Estimated by a model fitted to DFT

We ran surrogate HSE06 on the nearest-neighbour configuration of Mg substituting for Si and Y substituting for C in 4H-SiC and found that its association energy for Mg_Si(+1) + Y_C(+2) → Mg_Si–Y_C(+3) is 2.95 eV. When a single Li atom replacing Hf and a single Na interstitial on neighbouring sites in baddeleyite-type HfO2 is calculated with surrogate HSE06, the charge-conserving binding energy for Li_Hf(0) + Na_i(+1) → Li_Hf–Na_i(+1) is 1 eV. We ran ML-estimated HSE06 on C on Si's site next to Sr on Si's site in alpha-quartz SiO2 [P3221] and found that its binding energy (positive if they attract) (C_Si(0) + Sr_Si(+1) → C_Si–Sr_Si(+1)) is 1.99 eV. We ran ML-predicted HSE06 on interstitial Co next to interstitial Co in silicon and found that its binding energy for Co_i(+1) + Co_i(+1) → Co_i–Co_i(+2) is -0.26 eV. We ran ML-estimated HSE06 on an extra O atom between lattice sites directly beside Li at a site normally held by Ga in wurtzite GaN [P63mc] and found that its complex binding energy with E_F at the valence band's top is 2.13 eV. When a Co_i interstitial beside a Be_C substitution in C [Fd-3m] is calculated with ML-predicted HSE06, the binding energy (positive if they attract) (Fermi level at mid-gap) is 3.57 eV. When the nearest-neighbour pair of substitutional Sr on the Ga site and Na on the In sublattice in crystalline InGaZnO4, with Ga and Zn ordered in rows is calculated with ML-predicted HSE06, the binding energy of the complex formed via Na_In(-2) + Sr_Ga(-1) → Na_In–Sr_Ga(-3) is -0.57 eV. We ran surrogate HSE06 on a vacancy of Ga next to interstitial Co in β-Ga2O3 and found that its binding energy when E_F lies at mid-gap is 3.95 eV. When the Na_Al-F_i complex in alpha-Al2O3 [R-3c] is calculated with ML-estimated HSE06, the binding energy (attraction positive) for Na_Al(+1) + F_i(+1) → Na_Al–F_i(+2) is 1.03 eV. We ran estimated HSE06 on W occupying one Hf site next to Re on the Zr sublattice in HfZrO4 [Pc] (an ordered alloy) and found that its fixed-charge binding energy (q = +2) is 0.12 eV. We ran estimated HSE06 on a complex of a vacancy on the W sublattice and a single B atom replacing W at nearest-neighbour separation in 2H-WS2 [P63/mmc] and found that its binding energy of the pair in charge state -1 is 1.07 eV. When the nearest-neighbour configuration of the Fe_i defect and Ga on the Ge sublattice in diamond-cubic Ge is calculated with ML-estimated HSE06, the Fermi-level-dependent binding energy at mid-gap is 0.47 eV. We ran ML-estimated HSE06 on a single F atom replacing O and Ta occupying one In site on neighbouring sites in c-In2O3 and found that its defect-pair binding energy for F_O(+1) + Ta_In(+2) → F_O–Ta_In(+3) is -0.84 eV. We ran ML-predicted HSE06 on a single Zn atom replacing Ti with the Li_Ti substitutional defect as its nearest neighbour in rutile TiO2 [P42/mnm] and found that its binding energy for Li_Ti(-3) + Zn_Ti(-2) → Li_Ti–Zn_Ti(-5) is -0.4 eV. When a complex of Sb occupying one B site and the Li-on-B substitution at nearest-neighbour separation in hexagonal BN is calculated with ML-estimated HSE06, the binding energy for E_F pinned at mid-gap is 3.11 eV. We ran ML-estimated HSE06 on a nearest-neighbor pair of a S atom occupying a N site and Mg substituting for Si in β-Si3N4 [P63/m] and found that its fixed-charge binding energy for Mg_Si(-2) + S_N(+1) → Mg_Si–S_N(-1) is 1.84 eV.